Compound, Functional, Electron barrier [eV]
Zr(0001) on LiTaO3(11−20) (lithium niobate structure), ML-r2SCAN+rVV10 with HSE06 band edges, 0.86
Sr(111) in contact with CaO(001), ML-r2SCAN+rVV10 with HSE06 band edges, 1.41
In(101) in contact with corundum-type Al2O3(11−20), ML-r2SCAN+rVV10 with HSE06 band edges, 2.76
Pd(001) in contact with Ta2O5(100), ML-r2SCAN+rVV10 with HSE06 band edges, 1.10
Pt(111) in contact with SrF2(111), ML-r2SCAN+rVV10 with HSE06 band edges, 4.73
Mg(0001) in contact with BaO(110), ML-r2SCAN+rVV10 with HSE06 band edges, 0.04
Fe(110) in contact with Sr-ended SrHfO3(101), ML-r2SCAN+rVV10 with HSE06 band edges, 1.97
Hf(0001) in contact with LaAlO3(10−14), ML-r2SCAN+rVV10 with HSE06 band edges, 0.92
Ni(111) on KCl(001) (rock salt structure), ML-r2SCAN+rVV10 with HSE06 band edges, 2.65
Ru(0001) in contact with HfGeO4(112), ML-r2SCAN+rVV10 with HSE06 band edges, 2.85
NiAl(110) in contact with CaO(110), ML-r2SCAN+rVV10 with HSE06 band edges, 1.76
Sr(111) on YTaO4(010) (M′-fergusonite structure), ML-r2SCAN+rVV10 with HSE06 band edges, 0.63
Na(110) on SnO2(110) (rutile structure), ML-r2SCAN+rVV10 with HSE06 band edges, -0.67
Mo(110) in contact with β-silicon nitride-type Si3N4(10−10), ML-r2SCAN+rVV10 with HSE06 band edges, 3.24
AgMg(110) in contact with Li2O(111), ML-r2SCAN+rVV10 with HSE06 band edges, 4.69
Ru(0001) in contact with LiYF4(112), ML-r2SCAN+rVV10 with HSE06 band edges, 4.23